Machine-learning estimates, not calculations

- trigonal SrMg2As2(0001) covered by orthorhombic Y4C5(010): estimated r2SCAN+rVV10 (remark: this method failed a lab check: work of separation) ideal work of separation (W_sep) 1.65 J m⁻²
- F-43m AlP(111)A on R-3m SnSb2Te4(0001): estimated r2SCAN+rVV10 ideal work of separation (W_sep) 0.6 J m⁻²
- wurtzite-stannite Cu2ZnSiS4(010) covered by orthorhombic K2PtS2(011): estimated r2SCAN+rVV10 ideal work of separation (W_sep) 0.46 J m⁻²
- Pm-3m LaZn(100) on P63/mmc BaAgP(0001): estimated r2SCAN+rVV10 (remark: this method failed a lab check: work of separation) ideal work of separation (W_sep) 0.82 J m⁻²
- tetragonal SnO(001) covered by fcc Rh(110): estimated r2SCAN+rVV10 (remark: this method failed a lab check: work of separation) ideal work of separation (W_sep) 2.31 J m⁻²
- tetragonal CuBSe2(101) covered by TiO2(112) (I41/amd): estimated r2SCAN+rVV10 ideal work of separation (W_sep) 0.49 J m⁻²
- cubic ZnS(110) covered by trigonal CaMg2As2(0001): estimated r2SCAN+rVV10 ideal work of separation (W_sep) 0.77 J m⁻²
- hexagonal Sc2O2S(0001) covered by hexagonal MoTe2(0001): estimated r2SCAN+rVV10 ideal work of separation (W_sep) 0.4 J m⁻²
- tetragonal RuIn3(001) covered by hexagonal CdS(11-20): estimated r2SCAN+rVV10 ideal work of separation (W_sep) 1.4 J m⁻²
- Nb(110) on YB6(111) (calcium hexaboride structure): estimated r2SCAN+rVV10 (remark: this method has passed no lab check, and failed one on pairs that react) separation work 3.77 J m⁻²
- β-TeO3(11-20) covered by cubic VN(100): estimated r2SCAN+rVV10 (remark: this method failed a lab check: work of separation) ideal work of separation (W_sep) 4.32 J m⁻²
- interface between Ca(111) and TiB(101) (FeB structure): estimated r2SCAN+rVV10 (remark: this method has passed no lab check, and failed one on pairs that react) separation work 2.22 J m⁻²
- Fm-3m AcH2(111) on P63/mcm Ti5Si3(0001): estimated r2SCAN+rVV10 ideal work of separation (W_sep) 2.44 J m⁻²
- tetragonal CuAu(001) covered by C49 ZrSi2(010): estimated r2SCAN+rVV10 ideal work of separation (W_sep) 3.52 J m⁻²
- interface between TiAl(101) and O-ended PtCoO2(0001) (delafossite structure): estimated r2SCAN+rVV10 (remark: this method has passed no lab check, and failed one on pairs that react) separation work 4.74 J m⁻²
- hexagonal Ta5N6(0001) covered by body-centered tetragonal In(101): estimated r2SCAN+rVV10 ideal work of separation (W_sep) 2.01 J m⁻²
- P-31c Ti3O(10-10) on Pm-3m TmTl(111): estimated r2SCAN+rVV10 ideal work of separation (W_sep) 2.71 J m⁻²
- Nb(110) on BN(110) (zinc blende structure): estimated r2SCAN+rVV10 (remark: this method failed its lab check) separation work 2.74 J m⁻²
- orthorhombic Na3AgO2(110) covered by delafossite CuCrO2(1-102): estimated r2SCAN+rVV10 ideal work of separation (W_sep) 1.53 J m⁻²
- P4/mmm CoPt(100) on I4/mmm In(101): estimated r2SCAN+rVV10 ideal work of separation (W_sep) 2.9 J m⁻²
- Ca(001) on MoSi2(101) (molybdenum disilicide structure): estimated r2SCAN+rVV10 (remark: this method has passed no lab check, and failed one on pairs that react) separation work 2.23 J m⁻²
- trigonal Te(10-10) covered by orthorhombic CaTi2O4(021): estimated r2SCAN+rVV10 (remark: this method failed a lab check: work of separation) ideal work of separation (W_sep) 2.11 J m⁻²
- cubic TbNiSb(110) covered by cubic TbHg(100): estimated r2SCAN+rVV10 (remark: this method failed a lab check: work of separation) ideal work of separation (W_sep) 2.08 J m⁻²
- B20 PdGa(100) covered by α-W(110): estimated r2SCAN+rVV10 ideal work of separation (W_sep) 3.53 J m⁻²